Surrogate-model predictions

Formula & Symmetry & Case & Functional & Remark & Result \\
\hline
4H-silicon carbide & P63mc & pair made of Ca at the C position and Mg at the Si position & surrogate HSE06 & - & pairing energy for Fermi level at the conduction band minimum (positive if bound) -1.24 eV \\
cubic calcium fluoride (CaF2) & Fm-3m & pair made of Y at the Ca position and a F monovacancy & ML-estimated HSE06 & shallow levels aren't counted & E(+/2+) - E_VBM 6.73 eV \\
monoclinic ZrO2 & P21/c & Ag on Zr's site next to N on O's site & ML-predicted HSE06 & shallow levels aren't counted & E(2-/-) - E_VBM 2.62 eV \\
tetragonal hafnium orthosilicate (HfSiO4) & I41/amd & pair made of Al at the Hf position and W at the Si position & surrogate HSE06 & - & pairing energy for (Al_{Hf}–W_{Si})^{+} from Al_{Hf}^{-} + W_{Si}^{2+} (positive if bound) 1.11 eV \\
beta-Si3N4 & P63/m & As on N's site next to Si on N's site & ML-HSE06 & - & pairing energy for (As_{N}–Si_{N})^{3-} from As_{N}^{2-} + Si_{N}^{-} (positive if bound) 0.51 eV \\
wurtzite gallium(III) nitride & - & pair made of W at the Ga position and Zr at the Ga position & surrogate HSE06 & shallow levels aren't counted & E(2+/3+) - E_VBM 1.35 eV \\
tetragonal rutile stannic oxide & - & pair made of Re at the Sn position and Zr at the Sn position & ML-estimated HSE06 & - & pairing energy for Fermi level at the conduction band minimum (positive if bound) 0.23 eV \\
zinc blende gallium(III) arsenide & - & pair made of Ti at the Ga position and Zn at the Ga position & ML-HSE06 & - & pairing energy for neutral defects (positive if bound) 1.01 eV \\
diamond-cubic Ge & Fd-3m & Te on Ge's site next to interstitial Cu & ML-HSE06 & - & pairing energy for Fermi level at the conduction band minimum (positive if bound) 0.01 eV \\
zinc blende ZnTe & - & pair made of Hf at the Zn position and a Zn monovacancy & surrogate HSE06 & shallow levels aren't counted & E(2-/0) - E_VBM 2.01 eV \\
YF3 & Pnma & W migration by the interstitial mechanism, orthorhombic, charge 0 & estimated r2SCAN & - & migration barrier 1.34 eV \\
alpha-Al2O3 & R-3c & C on Al's site next to interstitial Cl & ML-estimated HSE06 & shallow levels aren't counted & E_CBM - E(2+/3+) 8.03 eV \\